Approximate values: calculated results with some random noise added.

The short answer is that the approximate DFT-r2SCAN metastable transition level above valence band (0/-1) for N_O–V_Zn in indium gallium zinc oxide (P2/m, chemically ordered alloy) (remark: the host may rearrange around N_O–v_Zn(0); N_O–v_Zn can rearrange into a lower defect) is about 2.4 eV.
Entry for GaAsSb (12.5% Sb)/AlGaAs (50% Al), (001) orientation, at the in-plane lattice constant of GaAs: approximate HSE06 + spin-orbit coupling hole barrier from the first layer into the second = 0.43 eV.
The approximate r2SCAN with HSE06 band edges number for the hole barrier of the TiTe/GaN (10-10) metal-semiconductor junction (remark: this method failed its lab check) is 3.14 eV.
Using approximate DFT-HSE06, we find that the migration barrier (along [0 1 0]) for diffusion of the Al_Ga-V_Ga complex in gallium sesquioxide (C2/m, β-phase, -3 charge state) (remark: r2SCAN's barrier changed by -0.31 eV from the smaller supercell to the larger, so it may not be converged in the cell's size) is about 2.47 eV.
For the work of separation for NiSb2 (110) (Pnnm) grown on MoN (10-10) (P63mc), the approximate r2SCAN+rVV10 value is about 1.74 J/m².
[approximate DFT-r2SCAN] The binding energy (positive if they attract) (N_O(+4) + P_Si(+1) → N_O–P_Si(+5)) for N_O–P_Si in zirconium(IV) silicate (I41/amd) (remark: N_O–P_Si(+5) may not be converged; the host may rearrange around N_O–P_Si(+5); the host may rearrange around N_O(+4)) is -2.02 eV.
The entry for Sr_Zr–V_O in monoclinic zirconium(IV) oxide records the approximate DFT-r2SCAN lowest energy found relative to the nearest pair (charge 0, 5.02 Å apart) as about 1.41 eV.
The short answer is that the approximate DFT-r2SCAN conduction band offset (GaAs less Ge) for the GaAs/Ge(001) heterointerface is about -0.05 eV.
Evaluating the shift of the electron barrier for sample 1 of the Si/amorphous Ti0.50Si0.50 junction with Si replaced by P at site 9 of the film (neighbour shell of 6 Ti and 3 Si) with approximate r2SCAN (VASP, relaxed) gives 0.09 eV.
If you need the unrelaxed work of separation for ZrS2 monolayer in contact with WSi2 (110), approximate r2SCAN+rVV10 gives 1.9 J/m².
Going by approximate DFT-r2SCAN, the transition level above valence band (+1/0) for Zr_Al–V_N in aluminium nitride should be about 2.83 eV.
Question: For B_Ga–Se_As in gallium monoarsenide, what is the binding energy (positive if they attract) (between neutral defects) in approximate DFT-HSE06? Answer: -0.51 eV.
For Si_B–V_B in h-boron nitride (remark: v_B can rearrange into a lower defect), we find the approximate DFT-HSE06 binding energy (positive if they attract) (Si_B(0) + v_B(-1) → Si_B–v_B(-1)) to be about 2.75 eV.
